Estimates, from a fitted model

Columns: ML-estimated energy gap [eV]; ML-estimated thermal conductivity [W/m·K]; ML-estimated atomic volume Ω [Å³]; ML-estimated tensile modulus [GPa]
Ca1.96Sr0.04FeO3Br | 2.17, 4.4, 15.42, 90
Ba0.05Sr0.95ZnSO | 3.49, 2.2, 19.00, 90
H3Na4B7O14 (P3121) | 5.95, 1.8, 9.94, 61
Ag2Lu2GeS6 (Cc) | 2.40, 0.77, 21.2, 68
TaBe2VO6 | 2.13, 6.1, 9.59, 250
Li0.95Na0.05BeP | 2.24, 7.0, 13.65, 120
Zn0.85S0.8Ga0.15P0.2 | 2.76, 4.9, 19.84, 100
NdPSe | 1.09, 2.0, 23.1, 100